Properties predicted by machine learning (not first-principles results).

amorphous Ga38Sn25Si22Zn15 oxide / ML-r²SCAN+rVV10 (remark: a learned potential made the glass) / Young's modulus: 101 GPa
amorphous Sr81Zr13Ta6 oxide / ML-r²SCAN+rVV10 (remark: a learned potential made the glass) / Young's modulus: 60 GPa
a-Ni33Cu30Zr20P17 / ML-r2SCAN meta-GGA (remark: a learned potential made the glass; the modulus is about 15% above a fully relaxed glass's) / Young's modulus: 118 GPa
a-Ni57Co32B11 / ML-r2SCAN meta-GGA (remark: a learned potential made the glass; the modulus is about 15% above a fully relaxed glass's) / Young's modulus: 137 GPa
a-Nb50Zr33Ga17 / ML-r²SCAN+rVV10 (remark: a learned potential made the glass) / Young's modulus: 97 GPa
amorphous Ge15Sb10S43Te32 / ML-r²SCAN+rVV10 (remark: a learned potential made the glass) / Young's modulus: 17.9 GPa
amorphous Si75N23H2 at 2.608 g/cm³ / ML-r²SCAN+rVV10 (remark: a learned potential made the glass) / Young's modulus: 147 GPa
non-crystalline C69Ge26H5 (ρ = 2.766 g/cm³) / ML-r²SCAN+rVV10 (remark: a learned potential made the glass) / Young's modulus: 274 GPa
amorphous W39Te43Se18 / ML-r²SCAN+rVV10 (remark: a learned potential made the glass) / Young's modulus: 42.8 GPa
non-crystalline B48Fe23Cu19Cr10 / ML-r2SCAN meta-GGA (remark: a learned potential made the glass; the modulus is about 15% above a fully relaxed glass's) / Young's modulus: 191 GPa
non-crystalline Na2O-ZnO (molar ratio 75.4:24.6) / ML-r²SCAN+rVV10 (remark: a learned potential made the glass) / Young's modulus: 40.2 GPa
non-crystalline ZnO-doped SnO2 (17 mol% ZnO) / ML-r²SCAN+rVV10 (remark: a learned potential made the glass) / Young's modulus: 125 GPa
non-crystalline As58Se24Te18 / ML-r²SCAN+rVV10 (remark: a learned potential made the glass) / Young's modulus: 19.0 GPa
non-crystalline TiO2–ZnO (55 mol% TiO2, 45 mol% ZnO) / ML-r²SCAN+rVV10 (remark: a learned potential made the glass) / Young's modulus: 110 GPa
amorphous Al80Ta20 oxide / ML-r²SCAN+rVV10 (remark: a learned potential made the glass) / Young's modulus: 146 GPa
non-crystalline Ta2O5-BaO (molar ratio 63.9:36.1) / ML-r²SCAN+rVV10 (remark: a learned potential made the glass) / Young's modulus: 73 GPa
non-crystalline B9Si91 / ML-r2SCAN meta-GGA (remark: a learned potential made the glass; the modulus is about 15% above a fully relaxed glass's) / Young's modulus: 102 GPa
non-crystalline Al0.8Si0.12Hf0.08O0.64N0.64 / ML-r²SCAN+rVV10 (remark: a learned potential made the glass) / Young's modulus: 193 GPa
non-crystalline SiO2–Al2O3–Na2O (80.2 mol% SiO2, 16.8 mol% Al2O3, 3 mol% Na2O) / ML-r²SCAN+rVV10 (remark: a learned potential made the glass) / Young's modulus: 73 GPa
amorphous Ta76Te16Ba8 oxide / ML-r²SCAN+rVV10 (remark: a learned potential made the glass) / Young's modulus: 77 GPa
amorphous Na45Si30B25 oxide / ML-r²SCAN+rVV10 (remark: a learned potential made the glass) / Young's modulus: 41.2 GPa
amorphous Ta44Ti32Nb24 oxide / ML-r²SCAN+rVV10 (remark: a learned potential made the glass) / Young's modulus: 91 GPa
amorphous Al84Ta12Ge4 oxide / ML-r²SCAN+rVV10 (remark: a learned potential made the glass) / Young's modulus: 152 GPa
non-crystalline Nb2O5–Ta2O5–WO3 (62.3 mol% Nb2O5, 13.2 mol% Ta2O5, 24.6 mol% WO3) / ML-r²SCAN+rVV10 (remark: a learned potential made the glass) / Young's modulus: 58 GPa